Values estimated by a neural network

ML-r2SCAN meta-GGA run on Fe1 Ga15 Ir24 La8(001) surface (Cmm2) finished: surface energy γ = 1.82 J m⁻²
ML-DFT (PBEsol) run on Rh1 Si2 V1(210) surface (Fm3̄m) finished: surface energy γ = 1.51 J m⁻²
ML-r2SCAN+rVV10 run on Na1 Se2 Yb1(0001) surface (R3̄m) finished: surface energy γ = 0.59 J m⁻²
ML-r2SCAN meta-GGA run on Al15 As1 O32 Sn8(010) surface (P1) finished: surface energy γ = 0.91 J m⁻²
ML-r2SCAN+rVV10 run on Ga2 Pt2 Se8 Ti1(112̄) surface (P2₁/c) finished: surface energy γ = 0.50 J m⁻²
ML-r2SCAN meta-GGA run on BiSiAsO6 (P312), (10-12) surface finished: surface energy γ = 0.90 J m⁻²
ML-r2SCAN meta-GGA run on O6 Sn2 Ti1(101) surface (P4₂/mnm) finished: surface energy γ = 1.41 J m⁻²
ML-r2SCAN meta-GGA run on lead-tin yellow type I (Pb₂SnO₄) (P4₂/mbc), (110) surface finished: surface energy γ = 0.38 J m⁻²
ML-r2SCAN+rVV10 run on Pb1 S5 Sn2(103) surface (Pnma) finished: surface energy γ = 0.35 J m⁻²
ML-r2SCAN meta-GGA run on LiSmGe (P-62m), (0001) surface finished: surface energy γ = 1.22 J m⁻²
ML-r2SCAN+rVV10 run on Cs1 H1 Se1(111) surface (I4/m) finished: surface energy γ = 0.24 J m⁻²
ML-r2SCAN+U run on Ca2 Co1 Ge1 O18 Rh2 W4(011̄) surface (P1) finished: surface energy γ = 0.84 J m⁻²